At the ML-r2SCAN meta-GGA level, YCrTaO6 (P312) shows an effective mass of holes of 4.2 m_e.

At the ML-r²SCAN+rVV10 level, Rb2MnCr2Se6 (C2/m) shows an effective mass of holes of 1.40 m_e.

At the ML-r2SCAN meta-GGA level, Ca2HfS4 (I4/mmm) shows an effective mass of holes of 0.86 m_e.

According to ML-r2SCAN meta-GGA, Ba2Zn2Sb2O (P63/mmc) has an effective mass of holes of 0.317 m_e.

According to ML-r2SCAN meta-GGA, NaGeOsO5 (C2/c) has an effective mass of holes of 2.10 m_e.

At the ML-r²SCAN+U level, CrSb2O5N (Cm) shows an effective mass of holes of 4.4 m_e.

According to ML-r2SCAN meta-GGA, La4Zr3O12 (P-1) has an effective mass of holes of 6.5 m_e.

At the ML-r²SCAN+rVV10 level, CrBr2Cl (C2/m) shows an effective mass of holes of 2.43 m_e.

At the ML-r2SCAN meta-GGA level, K2HfNb6O18 (P-3m1) shows an effective mass of holes of 4.9 m_e.

At the ML-r2SCAN meta-GGA level, SrYb2CuO5 (I4/mmm) shows an effective mass of holes of 1.42 m_e.

At the ML-r²SCAN+rVV10 level, Ru4Br9Cl3F4 (P-1) shows an effective mass of holes of 4.3 m_e.

According to ML-r²SCAN+rVV10, Ca2Mg7NiTe9 (R3m) has an effective mass of holes of 1.47 m_e.